Task: estimate the ML-r²SCAN result for B₉Ca₄Li₃N₁₈Sr₈ [Im-3m].
Answer: electron polaron stabilization energy 112 meV

Task: estimate the ML-r²SCAN result for titanium nitride fluoride (TiNF) [Pmmn].
Answer: electron polaron stabilization energy 133 meV

Q: What does ML-r²SCAN give for Al₈O₄₈Sc₇TbTe₈ [P2₁]?
A: The electron polaron stabilization energy is 188 meV.

Q: What does ML-r²SCAN give for AlO₆TeY [P312]?
A: The electron polaron stabilization energy is 160 meV.

Task: estimate the ML-r²SCAN result for AlAsO₄Sn [P2₁/m].
Answer: electron polaron stabilization energy 143 meV

Task: estimate the ML-r²SCAN result for ordered Zn₀.₅Hg₀.₅O [Pmc2₁].
Answer: electron polaron stabilization energy 33 meV

Task: estimate the ML-r²SCAN result for Ca₃O₉Si₂Ti [P2₁/c].
Answer: electron polaron stabilization energy 406 meV

Task: estimate the ML-r²SCAN result for zinc diarsenide (ZnAs₂) [Pna2₁].
Answer: electron polaron stabilization energy 0 meV

Task: estimate the ML-r2SCAN+rVV10 and r2SCAN result for AlAs₃Ga₂ [P31m].
Answer: electron polaron stabilization energy 3 meV

Q: What does ML-r2SCAN+rVV10 and r2SCAN give for C₄H₇SmO₂ [P2₁/c]?
A: The electron polaron stabilization energy is 173 meV.

Q: What does ML-r²SCAN give for Ca4Hg2TeSe2O3 [I-42d]?
A: The electron polaron stabilization energy is 35 meV.

Task: estimate the ML-r2SCAN+rVV10 and r2SCAN result for AlBaLaTe₄ [P2₁/m].
Answer: electron polaron stabilization energy 27 meV

Task: estimate the ML-r2SCAN+rVV10 and r2SCAN result for As₂Ca₂Zn [Cmc2₁].
Answer: electron polaron stabilization energy 19 meV

Q: What does ML-r²SCAN give for BaSnP2 [I-42d]?
A: The electron polaron stabilization energy is 21 meV.

Q: What does ML-r²SCAN give for H₂KNO₃Se [P2₁/c]?
A: The electron polaron stabilization energy is 139 meV.

Q: What does ML-r2SCAN+U give for BaMgO₂ [Cmcm]?
A: The electron polaron stabilization energy is 148 meV.

Task: estimate the ML-r2SCAN+rVV10 and r2SCAN result for Cs₂F₆Te [Fm-3m].
Answer: electron polaron stabilization energy 244 meV

Q: What does ML-r²SCAN give for Hg₈O₂₄S₃SeZn₄ [P-1]?
A: The electron polaron stabilization energy is 85 meV.

Q: What does ML-r²SCAN give for CaH₆KLa [P-1]?
A: The electron polaron stabilization energy is 231 meV.

Q: What does ML-r2SCAN+rVV10 and r2SCAN give for CsNaCl2 [C2/c]?
A: The electron polaron stabilization energy is 87 meV.

Q: What does ML-r2SCAN+rVV10 and r2SCAN give for Pd₂Se₃Tl [P-3m1]?
A: The electron polaron stabilization energy is 0 meV.

Q: What does ML-r²SCAN give for O₁₂P₄RbY [P2₁]?
A: The electron polaron stabilization energy is 175 meV.

Task: estimate the ML-r²SCAN result for B₂BaO₈Si₂ [P-1].
Answer: electron polaron stabilization energy 182 meV

Q: What does ML-r²SCAN give for Sr7Cl2F12 [P-6]?
A: The electron polaron stabilization energy is 183 meV.

Q: What does ML-r²SCAN give for Ba₃O₁₀SiY₄ [R3]?
A: The electron polaron stabilization energy is 192 meV.

Q: What does ML-r2SCAN+rVV10 and r2SCAN give for CdI2 [Ibam]?
A: The electron polaron stabilization energy is 23 meV.

Q: What does ML-r2SCAN+rVV10 and r2SCAN give for GdAgTeSe [P21]?
A: The electron polaron stabilization energy is 23 meV.

Task: estimate the ML-r2SCAN+rVV10 and r2SCAN result for CsPrTe2 [R-3m].
Answer: electron polaron stabilization energy 30 meV

Task: estimate the ML-r²SCAN result for Ca₂LaN₄V [Pmn2₁].
Answer: electron polaron stabilization energy 125 meV

Task: estimate the ML-r²SCAN result for CaO₄RbV [P2₁/m].
Answer: electron polaron stabilization energy 333 meV

Task: estimate the ML-r²SCAN result for ordered Sr₁.₅Ca₁.₅La₂Al₂O₉ [P-1].
Answer: electron polaron stabilization energy 263 meV

Q: What does ML-r²SCAN give for Lu2O2Se [P63/mmc]?
A: The electron polaron stabilization energy is 72 meV.